Li5LaWN4Cl2 [Immm], (010) surface by ML-DFT-r2SCAN => estimated Eg(surface) 2.72 eV
C14H32CaN10O16 [P-1], (1-20) surface by ML-r2SCAN+rVV10 => estimated Eg(surface) 2.78 eV
monoclinic Ba5HgO6(010) surface [C2/m, No. 12] by ML-DFT-r2SCAN => estimated Eg(surface) 1.86 eV
alpha-bismuth tantalate(001) surface by ML-DFT-r2SCAN => estimated Eg(surface) 3.50 eV
ThZrSe4 [C2/m], (11-2) surface by ML-r2SCAN+rVV10 => estimated Eg(surface) 0.95 eV
Ni8Se3SO20 [P4/m], (110) surface by ML-DFT-r2SCAN => estimated Eg(surface) 1.75 eV
monoclinic SbO(AsO4) [C2/c, No. 15], (110) surface by ML-DFT-r2SCAN => estimated Eg(surface) 1.61 eV
orthorhombic Sc2TiO5(100) surface [Pnma, No. 62] by ML-DFT-r2SCAN => estimated Eg(surface) 3.29 eV